ML estimates for known or invented materials.

We ran ML-r2SCAN on NaAgSiF6 (space group P321) and found that its electron effective mass is 0.6 m_e.

When Rb2NaLuCl6 (space group Fm-3m) is calculated with ML-r²SCAN+rVV10, the electron effective mass is 0.9 m_e.

We ran ML-r²SCAN+rVV10 on C20H16Ge4O16La2 (space group P-1) and found that its electron effective mass is 7 m_e.

When AlTlInGaP4 (space group Pc) is calculated with ML-r²SCAN+rVV10, the electron effective mass is 0.17 m_e.

We ran ML-r²SCAN+rVV10 on Mg5SrO6 (space group C2/m) and found that its electron effective mass is 0.4 m_e.

When MgIn2GeAs4 (space group I-42m) is calculated with ML-HSE06 with spin-orbit coupling where it matters, over all directions, the electron effective mass is 0.07 m_e.

We ran ML-r²SCAN+rVV10 on Fr2TlYBr6 (space group P21/c) and found that its electron effective mass is 1.1 m_e.

We ran ML-r2SCAN on ordered Mg0.5ZnCd0.5TaO4 (space group P1) and found that its electron effective mass is 1.0 m_e.

We ran ML-r²SCAN+rVV10 on CsGeClF2 (space group P21/m) and found that its electron effective mass is 1.1 m_e.

We ran ML-r2SCAN on BaSbO2Cl (space group Cmce) and found that its electron effective mass is 0.9 m_e.

We ran ML-r2SCAN on MnSc2S4 (space group Fd-3m) and found that its electron effective mass is 0.6 m_e.

When Ba4ErMg4Mn3H7Br21 (space group P21/c) is calculated with ML-r²SCAN+U, the electron effective mass is 18 m_e.

We ran ML-r2SCAN on ZrTaN3 (space group Cm) and found that its electron effective mass is 0.6 m_e.

When LiMnCl4 (space group P-1) is calculated with ML-r²SCAN+U+rVV10, the electron effective mass is 4 m_e.

We ran ML-r²SCAN+rVV10 on Tl2ZnSiTe4 (space group I-42m) and found that its electron effective mass is 0.3 m_e.

When CsBa2Sc3Mo2O13 (space group C2/c) is calculated with ML-r2SCAN, the electron effective mass is 2.5 m_e.

When Sr3Ga2O6 (space group P21) is calculated with ML-r²SCAN+rVV10, the electron effective mass is 0.4 m_e.

When LiZrCoGe (space group F-43m) is calculated with ML-r2SCAN, the electron effective mass is 2.3 m_e.

When RbTlRuCl6 (space group P-31c) is calculated with ML-r²SCAN+rVV10, the electron effective mass is 18 m_e.

When C16H20CuN14 (space group P-1) is calculated with ML-r²SCAN+rVV10, the electron effective mass is 31 m_e.

We ran ML-r²SCAN+rVV10 on C9H11TeO6S (space group P-1) and found that its electron effective mass is 4 m_e.

When CdGaAlSe4 (space group I-4) is calculated with ML-r²SCAN+rVV10, the electron effective mass is 0.20 m_e.

We ran ML-r2SCAN on Y2TeO6 (space group P321) and found that its electron effective mass is 0.7 m_e.

We ran ML-r2SCAN on In2Sn2SO9 (space group Cmmm) and found that its electron effective mass is 0.3 m_e.

We ran ML-r²SCAN+rVV10 on C13H10N2O6Se (space group P-1) and found that its electron effective mass is 6 m_e.

When ordered KSr0.5Ca0.5PaS4 (space group P3m1) is calculated with ML-r²SCAN+rVV10, the electron effective mass is 8 m_e.

We ran ML-r²SCAN+U on Cu2Mn3Ga(PO4)6 (space group P1) and found that its electron effective mass is 5 m_e.

We ran ML-r²SCAN+rVV10 on K2Ca5In2NF11 (space group P-1) and found that its electron effective mass is 0.9 m_e.

We ran ML-r2SCAN on NaAg2AsO4 (space group I-4) and found that its electron effective mass is 0.4 m_e.

We ran ML-r²SCAN+rVV10 on CaAg2WS4 (space group P3) and found that its electron effective mass is 1.1 m_e.

We ran ML-r2SCAN on TlRa2NdCu2O7 (space group Pmm2) and found that its electron effective mass is 0.8 m_e.

When CaSnAs2S6 (space group C2/c) is calculated with ML-r²SCAN+rVV10, the electron effective mass is 0.6 m_e.